* TaRu/amorphous HfO$_{2}$ interface: ML-DFT-r2SCAN (remark: a learned potential made the glass; this method failed a lab check) effective work function of the metal on the dielectric 3.94 eV
* amorphous Th38As26Te23Se13: an ML model of a learned potential density 5.18 g/cm³
* single-layer WSi$_{2}$N$_{4}$ supported on Ni(100): ML-r²SCAN+rVV10 ideal work of separation (unrelaxed) 0.78 J m-2
* orthorhombic Fe$_{5}$CoIr$_{6}$Rh$_{6}$ (Pmn2$_{1}$): ML-DFT-r2SCAN K$_{0}$ 263 GPa
* monoclinic C$_{6}$H$_{4}$Cl$_{2}$N$_{2}$O$_{2}$ (P2$_{1}$/c): ML-r²SCAN+rVV10 ΔH$_{f}$ -0.27 eV/atom
* rhombohedral Mo$_{7}$WS$_{16}$ (R3m), missing sulfur atom: ML-DFT-HSE06 (remark: further charges may be stable) trap level E$_{t}$ − E$_{v}$ (−/0) 0.86 eV
* Yb5Eu5Sn6 (Pmma), (100) surface: ML-DFT-r2SCAN E$_{surf}$ 0.81 J m-2
* WMg/amorphous ZrO$_{2}$ interface: ML-DFT-r2SCAN (remark: a learned potential made the glass; this method failed a lab check) effective work function of the metal on the dielectric 3.55 eV
* triclinic CuSe$_{6}$Br$_{2}$ (P$\bar{1}$): ML-r²SCAN+rVV10 shear modulus 8.9 GPa
* monoclinic Nb$_{3}$O$_{6}$N (Cm), neutral missing nitrogen atom, N-rich limit: ML-DFT-r2SCAN defect formation enthalpy ΔH$_{f}$ 2.26 eV
* amorphous 72.3SiO$_{2}$·23TiO$_{2}$·4.7K$_{2}$O: ML-r²SCAN+rVV10 (remark: a learned potential made the glass) ΔE$_{f}$ -3.03 eV/atom
* orthorhombic TaNb$_{14}$Ir (Cmmm), (041) surface plane: ML-RPBE adsorption energy of atomic hydrogen at the GGA-RPBE level -0.86 eV
* orthorhombic La$_{2}$Ga$_{2}$Zn (Immm), (101) surface plane: ML-DFT-r2SCAN E$_{surf}$ 0.95 J m-2
* In$_{0.6875}$Ga$_{0.3125}$As$_{0.0625}$P$_{0.9375}$/MgS$_{0.4375}$Te$_{0.5625}$ heterojunction on a (110) ZnSe$_{0.1875}$Te$_{0.8125}$ substrate: ML-HSE06 + spin-orbit coupling (remark: this method failed a lab check) band offset CBM(second layer) − CBM(first layer) 1.28 eV
* film of CaGa$_{4}$O$_{7}$(110) [C2/c] on AlP(100) [F$\bar{4}$3m]: ML-r²SCAN+rVV10 (remark: this method failed a lab check) work of separation 2.14 J m-2
* amorphous Sc$_{0.8}$B$_{0.2}$Se$_{1.5}$ on top of InGaAs$_{2}$: ML-r²SCAN with hybrid band edges (remark: a learned potential made the glass; this method failed a lab check) band offset CBM(insulator) − CBM(semiconductor) 1.86 eV
* monolayer SnSe on Au(111): ML-r²SCAN+rVV10 with HSE06 band edges (remark: this method failed a lab check) n-type Schottky barrier 1.02 eV
* monoclinic LaBi$_{5}$Sb$_{2}$S$_{12}$ (P2$_{1}$/m): ML-r²SCAN+rVV10 shear modulus 17.6 GPa
* Ti9Mn6Co8H7 (I4/mmm): ML-DFT-r2SCAN predicted band gap 0.00 eV
* orthorhombic KP (P2$_{1}$2$_{1}$2$_{1}$), (001) surface plane, from the bulk band edges: ML-r²SCAN+rVV10 ionization energy 1.74 eV
* Cu2Ga2Te3S (C2), V on Cu's site: an ML model of the study of a defect (r²SCAN+rVV10, against HSE06's band edges) (remark: further charges may be stable) ΔH$_{f}$ of the defect at E$_{F}$ = E$_{VBM}$ + E$_{g}$/2 in its most favorable growth limit 1.87 eV
* crystalline Os3Tc on amorphous Al2O3: ML-DFT-r2SCAN (remark: a learned potential made the glass; this method failed a lab check) effective work function of the metal on the dielectric 4.81 eV
* trigonal AgLiIrCl$_{6}$ (P$\bar{3}$1c): ML-DFT-HSE06 predicted band gap 0.06 eV
* tetragonal Sc$_{2}$SnN$_{3}$ (P4/nmm), (110) surface plane: ML-DFT-r2SCAN E$_{surf}$ 0.84 J m-2
* Ir(111)/Sr-terminated SrHfO$_{3}$(010): ML-r²SCAN+rVV10 with HSE06 band edges n-type Schottky barrier 2.98 eV
* 2L-VSiTe$_{3}$: ML-r²SCAN+rVV10 (remark: this method failed a lab check) work of separation 0.290 J m-2
* 2L-TaOsS$_{4}$: ML-r²SCAN+rVV10 (remark: this method failed a lab check) work of separation 0.362 J m-2
* orthorhombic HfZrP$_{2}$O$_{2}$ (Imm2): ML-DFT-r2SCAN predicted band gap 0.00 eV
* Y2SiS (I41/amd): ML-r²SCAN+rVV10 ΔH$_{f}$ -1.63 eV/atom
* monoclinic ScS$_{2}$ (C2/m), (31$\bar{1}$) surface plane, from the bulk band edges: ML-r²SCAN+rVV10 ionization energy 5.80 eV
* Mo$_{8}$P$_{5}$/Si(110) contact: ML-DFT-r2SCAN interface energy 1.13 J m-2
* tetragonal AcOC$_{2}$ (P4$_{1}$), temperature: 300: ML-r²SCAN+rVV10 average lattice thermal conductivity κ$_{L}$ at 300 K without isotope scattering (Boltzmann transport equation, r2SCAN) 4.4 W/m·K